formula; symmetry; functional; result
LaB2; P6/mmm; ML-DFT (r2SCAN); plasma frequency 4.85 eV
monolayer h-BN on a Mo(111) electrode; -; ML-r2SCAN+rVV10; unrelaxed work of separation 0.52 J/m²